Output of a DFT surrogate for materials that may not exist (not calculations):

crystal & space group & case & theory & result \\
\hline
cubic Mg4B6O12Se & I-43m, cubic & temperature: 300 & ML-r²SCAN & direction-averaged phonon thermal conductivity of the isotopically pure crystal at room temperature from the Boltzmann transport equation with r2SCAN 16 W/m-K \\
BaP3NO11 & P21/c & at 300 K & ML-r2SCAN+U & isotopically pure lattice thermal conductivity 1.1 W/m-K \\
monoclinic Rb2HfTe3 & P2_1/c, monoclinic & - & ML-r2SCAN+rVV10 & direction-averaged phonon thermal conductivity of the isotopically pure crystal at room temperature from the Boltzmann transport equation with r2SCAN 0.4 W/m-K \\
tetragonal Fe5Ge5Te16 & P-42_1m, tetragonal & temperature: 300 K & ML-r2SCAN+U & isotopically pure lattice thermal conductivity 1.4 W/m-K \\
rhombohedral LuZnZrN3 & R3m, rhombohedral & temperature: 300 & ML-r2SCAN+rVV10 & direction-averaged phonon thermal conductivity of the isotopically pure crystal at room temperature from the Boltzmann transport equation with r2SCAN 11 W/m-K \\
Sr7Zr3B2O16 & Pmm2 & at 300 K & ML-r²SCAN & isotopically pure lattice thermal conductivity 1.7 W/m-K \\
NiIn2GeO6 & I-4m2 & at 300 K & ML-r2SCAN+U & isotopically pure lattice thermal conductivity 9 W/m-K \\
tetragonal Y2Sn3SeS5 & I4/m, tetragonal & temperature: 300 K & ML-r2SCAN+rVV10 & isotopically pure lattice thermal conductivity 1.3 W/m-K \\
monoclinic copper titanate & P2_1/c, monoclinic & temperature: 300 K & ML-r2SCAN+U & isotopically pure lattice thermal conductivity 7 W/m-K \\
Mg4Si7O18 & Cccm & temperature: 300 & ML-r²SCAN & direction-averaged phonon thermal conductivity of the isotopically pure crystal at room temperature from the Boltzmann transport equation with r2SCAN 4 W/m-K \\
trigonal SrSnTeO6 & P312, trigonal & temperature: 300 & ML-r²SCAN & direction-averaged phonon thermal conductivity of the isotopically pure crystal at room temperature from the Boltzmann transport equation with r2SCAN 9 W/m-K \\
rhombohedral ordered MgTe0.75Se0.25 & R3m, rhombohedral & temperature: 300 K & ML-r2SCAN+rVV10 & isotopically pure lattice thermal conductivity 10 W/m-K \\